# Properties predicted by machine learning for known or invented materials (not calculations)

With ML-DFT-r2SCAN, we obtain for the Pd5In3/InAlAs2(110) metal-semiconductor junction a specific interfacial energy of 0.70 J m⁻².
With ML-DFT-r2SCAN, we obtain for the Ag3Sn/GaN(0001) metal-semiconductor junction a specific interfacial energy of 1.35 J m⁻².
Calculations on the VAu2/InGaAs2(110) metal-semiconductor junction with ML-DFT-r2SCAN yield a specific interfacial energy of 0.68 J m⁻².
Calculations on the OsO2/O-terminated diamond(001) metal-semiconductor junction with ML-DFT-r2SCAN yield a specific interfacial energy of -2.25 J m⁻².
Calculations on the Sc2Sb/CdS(0001) metal-semiconductor junction with ML-DFT-r2SCAN yield a specific interfacial energy of -1.88 J m⁻².
Calculations on PdGa5 on β-Ga2O3(-201) with ML-DFT-r2SCAN yield a specific interfacial energy of 0.80 J m⁻².
Calculations on the PtSn4/CdSe(0001) metal-semiconductor junction with ML-DFT-r2SCAN yield a specific interfacial energy of 0.45 J m⁻².
Calculations on the ScPt3/AlSb(110) metal-semiconductor junction with ML-DFT-r2SCAN yield a specific interfacial energy of 0.04 J m⁻².
Calculations on the AuSn/AlAs(110) metal-semiconductor junction with ML-DFT-r2SCAN yield a specific interfacial energy of 0.78 J m⁻².
With ML-DFT-r2SCAN, we obtain for the NbCrN/ZnSe(001) metal-semiconductor junction a specific interfacial energy of 0.04 J m⁻².
Calculations on the IrGe/GaN(10-10) metal-semiconductor junction with ML-DFT-r2SCAN yield a specific interfacial energy of 1.55 J m⁻².
Calculations on Lu3Si5 on diamond(111) with ML-DFT-r2SCAN yield a specific interfacial energy of 2.75 J m⁻².
With ML-DFT-r2SCAN, we obtain for the Pt5Ga3/CdS(0001) metal-semiconductor junction a specific interfacial energy of 0.79 J m⁻².
Calculations on the W/In2AsP(110) metal-semiconductor junction with ML-DFT-r2SCAN yield a specific interfacial energy of 1.66 J m⁻².
Calculations on the Mg3La/α-Ga2O3(0001) metal-semiconductor junction with ML-DFT-r2SCAN yield a specific interfacial energy of -5.90 J m⁻².
Calculations on TaPt3 on GaN(0001) with ML-DFT-r2SCAN yield a specific interfacial energy of 1.76 J m⁻².
Calculations on the Ti5Sn3/Ge(001) metal-semiconductor junction with ML-DFT-r2SCAN yield a specific interfacial energy of 0.05 J m⁻².
With ML-DFT-r2SCAN, we obtain for ScPd on diamond(110) a specific interfacial energy of 3.20 J m⁻².
Calculations on the TiNi/α-Ga2O3(0001) metal-semiconductor junction with ML-DFT-r2SCAN yield a specific interfacial energy of -3.86 J m⁻².
Calculations on NiSb on InAlAs2(110) with ML-DFT-r2SCAN yield a specific interfacial energy of 0.83 J m⁻².
Calculations on the YSi/CdTe(001) metal-semiconductor junction with ML-DFT-r2SCAN yield a specific interfacial energy of -0.28 J m⁻².
With ML-DFT-r2SCAN, we obtain for the V3Sb/AlN(0001) metal-semiconductor junction a specific interfacial energy of 2.34 J m⁻².
Calculations on the NbNi3/ZnSe(110) metal-semiconductor junction with ML-DFT-r2SCAN yield a specific interfacial energy of 1.28 J m⁻².
With ML-DFT-r2SCAN, we obtain for the ErSb/BeTe(110) metal-semiconductor junction a specific interfacial energy of -0.04 J m⁻².